crystal & space group & theory & interband ε2 (3 eV) \\
\hline
Hf4NiIr & No. 97 & ML-r2SCAN meta-GGA & 14.7 \\
CoNb3C4 & No. 221 & ML-r2SCAN meta-GGA & 14.8 \\
CaCu4Nd2 & No. 136 & ML-r2SCAN meta-GGA & 9.0 \\
NdOsPO & No. 129 & ML-r2SCAN meta-GGA & 8.8 \\
Sr2Ag3Sb4Ge & No. 216 & ML-r2SCAN meta-GGA & 14.2 \\
Sr3Pd2Sn2Y4 & No. 71 & ML-r2SCAN meta-GGA & 9.0 \\
Mn7Pt & No. 225 & ML-r2SCAN meta-GGA & 15.6 \\
Mg12Al2Zn3GaNi4Bi2 & P3m1 & ML-r2SCAN meta-GGA & 16.7 \\
ordered BaAg2Ge1.5Si0.5 & No. 115 & ML-r2SCAN meta-GGA & 9.7 \\
RhPt3Zn4 & I4/mmm & ML-r2SCAN meta-GGA & 10.7 \\
Y4SnO2Te & No. 74 & ML-r²SCAN+rVV10 & 8.2 \\
CaNAl & No. 74 & ML-r2SCAN meta-GGA & 4.87 \\